| crystal | symmetry | system | functional | remark | result |
|---|---|---|---|---|---|
| Gd₂Te₂O₇ | Fd3̄m, no. 227 | (111) facet | ML-r2SCAN meta-GGA | - | valence band maximum below the vacuum level 4.8 eV |
| Mg2FeCoGe2 | Ibam | - | ML-r2SCAN meta-GGA | - | unscreened plasma frequency 2.0 eV |
| BeKN | P4/nmm, no. 129 | neutral missing N atom (VN), N-rich | ML-r2SCAN meta-GGA | - | formation energy 4.0 eV |
| MgAs | Pbca, no. 61 | - | ML-r2SCAN meta-GGA | - | estimated Eg 1.0 eV |
| V₂O₁₁Se₂ | C2/c, no. 15 | - | ML-r2SCAN meta-GGA | - | electron effective mass 4 m0 |
| SnZn₄H₂ | Fmmm, no. 69 | - | ML-r2SCAN meta-GGA | - | modulus of rigidity 17 GPa |
| Al₂Pt₃Hf | Pmc2₁, no. 26 | - | ML-r2SCAN meta-GGA | - | heat of formation -1.1 eV/atom |
| Co₅Ge | P3̄m1, no. 164 | - | ML-DFT (PBEsol) | - | bulk modulus B 227 GPa |
| interface between Ni(111) and TiO2-terminated BaTiO₃(001) (cubic perovskite type) | - | - | ML-r2SCAN+rVV10 with HSE06 band edges | - | ΦBn 0.1 eV |
| amorphous phosphorus strontium titanium oxynitride (P₀.₈Sr₀.₁₁Ti₀.₀₉O₁.₁₆₉N₀.₇₄₇) | - | - | ML-r2SCAN+rVV10 | a learned potential made the glass | elastic modulus (E) 92 GPa |
| Ga₂FeSeS₃ | P1, no. 1 | - | ML-r2SCAN+rVV10 | without LO-TO splitting | highest optical phonon frequency at Γ 354 1/cm |
| amorphous Co43Sc22Pb18Bi17 oxide | - | - | ML-r2SCAN meta-GGA | a learned potential made the glass | static relative permittivity εr 19 |
| La₃MgB₂SbRh₈ | P4/mbm, no. 127 | - | ML-r2SCAN meta-GGA | - | estimated Eg 0.0 eV |
| β-AlGaO₃/β-Ga₀.₅Al₁.₅O₃ heterojunction grown on β-Al₀.₅Ga₁.₅O₃(001) | - | - | an ML model of a dielectric-dependent hybrid + spin-orbit coupling | this method failed a lab check | valence band offset Ev(β-AlGaO₃) − Ev(β-Al₁.₅Ga₀.₅O₃) 0.2 eV |
| β-Al₀.₂₅In₀.₅Ga₁.₂₅O₃/β-Ga₂O₃ heterojunction grown on β-Al₀.₂₅In₀.₂₅Ga₁.₅O₃(001) | - | - | an ML model of a dielectric-dependent hybrid + spin-orbit coupling | this method failed a lab check | valence band offset Ev(β-Al₀.₂₅In₀.₅Ga₁.₂₅O₃) − Ev(β-Ga₂O₃) 0.1 eV |
| Zr₅Mg₂YCN₇ | I4mm, no. 107 | - | ML-r2SCAN meta-GGA | - | modulus of rigidity 166 GPa |